Surrogate-model predictions

According to ML-estimated r2SCAN+rVV10, a Na₃P(0001)/GaGeTe(0001) junction has a work of separation (WoS) of 0.3 J/m².
According to ML-estimated r2SCAN+rVV10, a ZrNi₃(101̄0)/TaN(101̄0) (P6̄2m) junction has a work of separation (WoS) of 4.8 J/m².
At the ML-estimated r2SCAN+rVV10 level, a Bi₃Se₄(0001)/Ag₂ZnSiS₄(010) junction (remark: this method failed a lab check: work of separation) shows a work of separation (WoS) of 0.3 J/m².
According to ML-estimated r2SCAN+rVV10, an YPt₃(100)/Li₃NbO₄(110) junction (remark: this method failed a lab check: work of separation) has a work of separation (WoS) of 1.1 J/m².
At the ML-estimated r2SCAN+rVV10 level, a HfMo₂(110)/Co₂Si(100) junction shows a work of separation (WoS) of 5.8 J/m².
At the ML-estimated r2SCAN+rVV10 level, a PrHg(110)/V₆Si₅(011) junction shows a work of separation (WoS) of 2.4 J/m².
At the ML-estimated r2SCAN+rVV10 level, Imm2 Cu2GeTe3(121) on I4/mcm W5Si3(101) shows a work of separation (WoS) of 2.5 J/m².
At the ML-estimated r2SCAN+rVV10 level, a Mo₃Ga(110)/ZrIr₃(110) junction shows a work of separation (WoS) of 6.3 J/m².
At the ML-estimated r2SCAN+rVV10 level, Fm-3m NaCl(100) on Pc Ag2ZnSiO4(010) shows a work of separation (WoS) of 0.6 J/m².
At the ML-estimated r2SCAN+rVV10 level, a Pt₃Si(110)/Si₂N₂O(100) junction (remark: this method failed a lab check: work of separation) shows a work of separation (WoS) of 2.6 J/m².
At the ML-estimated r2SCAN+rVV10 level, an ErSb(100)/Nb₄N₅(001) junction shows a work of separation (WoS) of 1.4 J/m².
At the ML-estimated r2SCAN+rVV10 level, P42/mnm CrO2(100) on Pnnm Pd2B(101) shows a work of separation (WoS) of 1.4 J/m².
At the ML-estimated r2SCAN+rVV10 level, an YI₃(0001)/cubic ZnS(111)A junction shows a work of separation (WoS) of 0.5 J/m².
At the ML-estimated r2SCAN+rVV10 level, a NbP(101)/InAs(110) junction (remark: this method failed a lab check: work of separation) shows a work of separation (WoS) of 1.8 J/m².
According to ML-estimated r2SCAN+rVV10, a SrS(100)/AlN(101̄0) junction has a work of separation (WoS) of 0.8 J/m².
According to ML-estimated r2SCAN+rVV10, P-3m1 Li2CeN2(0001) on Fm-3m LiCl(100) has a work of separation (WoS) of 0.3 J/m².